## cubic YB6 (111) on hexagonal PtSb (10-11), lattice match 3
ML-r2SCAN+rVV10 results
work function difference (YB6 minus PtSb): -0.8 eV

## CuSiO3 (space group C2/m), at 300 K
ML-r2SCAN+U results
frequency below which phonons contribute 90% of κL: 295 cm^-1

## cubic PdIr2Ga4In (space group Fm-3m)
ML-DFT (r2SCAN) results
optical absorption per unit volume of a small spherical particle in water between 700 and 1350 nm: 6.3 μm²/μm³

## cubic Sn3Pt4 (space group I-43d)
ML-DFT (r2SCAN) results
speed of longitudinal sound waves: 3.7 km/s